ML-r²SCAN+rVV10 with HSE06 band edges gives cubic GaP(100) contacted by cubic CoSi2(111) (remark: this method failed a lab check) an electron barrier of 1.44 eV.

ML-r²SCAN+rVV10 predicts that the cubic AlAs(100)/W(100) [Im-3m] interface (remark: this method failed a lab check) has a work of separation of 4.00 J/m².

ML-r2SCAN predicts that MnAg3Zn12 in P4/mmm has a bulk modulus of 98 GPa.

ML-r²SCAN+rVV10 predicts that tetragonal Al2As4HgSi in I-42m has a predicted band gap of 1.43 eV.

ML-HSE06 gives monoclinic Be2CeF5O4V in Pc an electronic permittivity of 3.00.

ML-r2SCAN predicts that YScPd2 in P4/mmm has a formation energy of -0.89 eV/atom.

ML-r2SCAN predicts that largely disordered Ca3Mo in contact with Al2O3, with 7 O/nm² at the interface (remark: a learned potential made the glass; this method failed a lab check) has an effective work function of 3.11 eV.

ML-r²SCAN with HSE06's shift gives non-crystalline Si–Hf–Zr–O (19.3 at.% Si, 10 at.% Hf, 4 at.% Zr and 66.7 at.% O) (remark: a learned potential made the glass; this method failed a lab check) a predicted Tauc gap of 5.85 eV.

ML-r²SCAN with HSE06's shift gives amorphous Sb69Ge10S21 (remark: a learned potential made the glass; this method failed a lab check) a predicted Tauc gap of 0.27 eV.

ML-r2SCAN predicts that orthorhombic terbium praseodymium oxide TbPr3O6 in Ibca has an electronic permittivity by r2SCAN of 3.96.

ML-r²SCAN+rVV10 predicts that amorphous In45Ga33Sn22 oxide (remark: a learned potential made the glass) has a Young's modulus of 116 GPa.

ML-r2SCAN predicts that a Pd5In3/AlGaAs2(001) Schottky junction has an interface energy of 0.82 J/m².

ML-r2SCAN gives a dilute Hf dopant in tetragonal Sb in I4_1/amd a heat of solution from its element of 0.03 eV.

ML-r²SCAN+U gives tetragonal calcium cerium aluminum oxide CaCeAlO4 in I4mm a shear modulus of 96 GPa.

ML-r2SCAN predicts that rhombohedral mercury molybdenum fluoride HgMoF6 in R-3 has a hole mass of 7.5 m_e.

ML-r²SCAN+rVV10 predicts that non-crystalline In–Si–O (25.6 at.% In, 12 at.% Si and 62.4 at.% O) (remark: a learned potential made the glass) has a formation energy of -2.20 eV/atom.

ML-r2SCAN gives crystalline NbTi in contact with ZrO2 (remark: a learned potential made the glass) a unrelaxed work of separation of 4.21 J/m².

ML-r2SCAN gives Ca3W in contact with HfO2, with 4.5 O/nm² at the interface (remark: a learned potential made the glass; this method failed a lab check) an effective work function of 3.30 eV.

ML-r²SCAN+rVV10 gives triclinic As11Bi5O23 in P1 an electron effective mass of 1.97 m_e.

ML-r2SCAN gives a Sn4As3/H-terminated diamond(100) Schottky junction an interface energy of 0.71 J/m².

ML-r²SCAN+rVV10 predicts that NiAl(110) bonded to rutile-type SiO2(110) (remark: this method failed a lab check) has a work of separation of 0.91 J/m².

ML-r²SCAN+rVV10 with HSE06 band edges gives Ir(111)/1L ZrS3 (remark: this method failed a lab check) an electron barrier of 0.26 eV.

ML-BEEF-vdW, on RPBE's structures predicts that the (111) surface of cubic nickel platinum beryllium silicide Ni8PtBe3Si4 in Pm-3m has an adsorption energy of H by BEEF-vdW of -0.33 eV.

ML-r2SCAN predicts that Er2SiO5 in P21/c has a formation energy of -3.67 eV/atom.